Values estimated by a neural network for possibly hypothetical materials

a-Se36P33S31 / ML-r²SCAN with HSE06's shift (remark: a learned potential made the glass; this method failed a lab check) / estimated E_g (Tauc) 2.04 eV
thorium zirconium nitride (Th4Zr3N) (space group R-3m, #166), (11-23) facet / ML-r2SCAN meta-GGA / DFT-r2SCAN adsorption energy of atomic hydrogen -1.10 eV
film of Mg on β-Ga2O3 (010) / ML-r²SCAN with HSE06 band edges (remark: this method failed a lab check) / n-type barrier height 0.07 eV
Sc3Si5Ir2Pd5 (space group C2, #5), Pd/Si site exchange, charge: 0 / ML-r2SCAN meta-GGA / swap energy ΔE_swap for two nearby atoms 1.39 eV